Machine-learning estimates, not calculations

compound	symmetry	case	theory	energy barrier for diffusion (excluding formation) [eV]
tetragonal SrTiO3	-	interstitially diffusing As in the -1 charge state	ML-r2SCAN	1.13
TiO2	P42/mnm	F migration by the interstitial mechanism, rutile, charge +1	estimated HSE06	1.99